ML-HSE06 with spin–orbit coupling predicts that the Al0.875In0.125As/Al0.0625Ga0.9375P0.625Sb0.375 interface (substrate: GaAs(001)) (remark: this method failed a lab check) has a valence-band offset (In0.125Al0.875As minus Al0.0625Ga0.9375P0.625Sb0.375) of -0.71 eV.
ML-DFT-r2SCAN predicts that Cs2HgO2 (P1) has an ε∞ of 3.26.
ML-r2SCAN+rVV10 with HSE06 band edges predicts that the Nd2O3(01-11)/TiNiSn(110) interface (remark: 4f levels left out) has a valence-band offset (Nd2O3 minus TiNiSn) of -3.20 eV.
ML-r2SCAN+U+rVV10 gives V3InMo2O15 (Pmm2) (remark: without LO-TO splitting) a highest-frequency Γ mode without LO–TO splitting of 1042 1/cm.